Within ML-r2SCAN+rVV10, amorphous Ga63Ni28Zr9 oxide (remark: a learned potential made the glass) is found to have a density of 5.31 g/cm³.
Within ML-HSE06, substitutional Zr on the Sc site in yttrium scandate in P63cm, #185 (remark: further charges may be stable) is found to have a transition level above valence band (+1/0) of 4.20 eV.
Si and Pd on each other's sites in Pd5Si2 in P-3, #147 (charge: 0) was studied in ML-r²SCAN, where its energy to exchange two nearby atoms equals 2.37 eV.
Within ML-r2SCAN+rVV10, amorphous Ga29Ge19Si7Se45 (remark: a learned potential made the glass) is found to have a Young's modulus of 47.7 GPa.
Within ML-HSE06, the (51-2) surface of Cu3Ti2O6 in C2/m (from the bulk band edges) is found to have an ionization energy of 6.00 eV.
Tb4N2Se3 in C2/m, #12 was studied in ML-r²SCAN, where its electronic permittivity equals 6.49.
ZnPAsO4 in Pbam, #55 was studied in ML-r2SCAN+rVV10, where its predicted band gap equals 4.14 eV.
Within ML-r²SCAN, the (110) surface plane of SrRuSi3 in I4mm, #107 is found to have a work function of 3.74 eV.
The (0001) surface of SmCuS2 in P63/mmc was studied in ML-r²SCAN (remark: 4f levels left out), where its ionization energy equals 5.39 eV.
Within ML-r²SCAN, Th8NaSe in P3m1, #156 is found to have a bulk modulus of 46.5 GPa.
Within ML-r2SCAN+rVV10 with HSE06 band edges, the tetragonal BaMoO4(001)/rock-salt MgO(100) interface is found to have a valence offset (film less substrate) of -1.73 eV.
Ca3Mn33Zn2Cu in Pm, #6 was studied in ML-r²SCAN, where its plasma frequency equals 1.38 eV.
Within ML-r²SCAN, the Ga impurity in Cu at T = 750 K is found to have a free energy of segregation to grain boundaries of -0.22 eV.
Within ML-r2SCAN+rVV10, amorphous Al47Zn36Ga17 oxide (remark: a learned potential made the glass) is found to have a formation energy of -2.47 eV/atom.
a film of crystalline Mo3Mg on HfO2, interfacial oxygen 7 nm⁻² was studied in ML-r²SCAN (remark: a learned potential made the glass; this method failed a lab check), where its effective work function equals 3.89 eV.
a film of crystalline W3ZrC4 on ZrO2 was studied in ML-r²SCAN (remark: a learned potential made the glass), where its unrelaxed work of separation equals 1.95 J/m².
Within ML-r2SCAN+rVV10 with HSE06 band edges, P4/mcc NbTe4(100) on P42/mbc PdSe(100) (remark: this method failed a lab check) is found to have an electron barrier of 0.22 eV.
Sc5AsS6 in Pma2, #28 was studied in ML-HSE06, where its hole mass equals 0.51 m_e.
Within ML-r2SCAN+rVV10, a neutral vacancy on the Zr sublattice in ScZr2Sb in Cmcm, #63 (at the Zr-rich extreme) is found to have a formation energy of 2.11 eV.
Within ML-r2SCAN+rVV10 with HSE06 band edges, the tetragonal Hf2Si(101)/cubic CaF2(111) interface (remark: this method failed a lab check) is found to have an electron barrier of 2.24 eV.
Within ML-r2SCAN+rVV10 on a learned potential's paths, Te vacancy (V(Te)) diffusion in tellurium in P3121, #152 (path: the easiest) is found to have a migration barrier of 0.30 eV.
Within ML-r2SCAN+rVV10, amorphous 68.1Al2O3·13.4ZnO·13.4WO3·5SnO2 (remark: a learned potential made the glass) is found to have a formation energy of -2.95 eV/atom.
Within ML-r²SCAN, CuMoO3F2 in P21/m, #11 is found to have an electron effective mass of 9.4 electron masses.
Within ML-r²SCAN, the (101) surface plane of LaZn2CuPbSe2S3 in Pnma, #62 is found to have a surface energy of 0.46 J/m².
Re3C in P-6m2 was studied in ML-PBEsol + spin-orbit coupling, where its phonon-limited resistivity at 300 K equals 14.2 μΩ cm.
Within ML-r2SCAN with HSE06 band edges, CoSn2 on a ZnO(10-10) substrate (remark: this method failed a lab check) is found to have an electron barrier of -0.02 eV.
SrV3O8 in P21/m, #11 was studied in ML-HSE06, where its predicted band gap equals 2.76 eV.
KLuMg6S8 in P6322, #182 was studied in ML-r2SCAN and r2SCAN+rVV10, where its electronic permittivity equals 4.39.
Within ML-r2SCAN+rVV10, P42/mnm RuO2(100) on P2/c ScNbO4(010) (remark: this method failed a lab check) is found to have a work of separation of 1.19 J/m².
monolayer h-BN in contact with Y(10-10) was studied in ML-r2SCAN+rVV10 with HSE06 band edges (remark: this method failed a lab check), where its electron barrier equals 1.41 eV.
Within ML-r²SCAN, a film of TaSi3 on ZrO2, interfacial oxygen 2 nm⁻² (remark: a learned potential made the glass; this method failed a lab check) is found to have an effective work function of 3.99 eV.
Within ML-r2SCAN with HSE06 band edges, substitutional Mg on the Cu site in CuSi2P3 in Cc, #9 (remark: further charges may be stable) is found to have a transition level above valence band (+1/0) of 0.94 eV.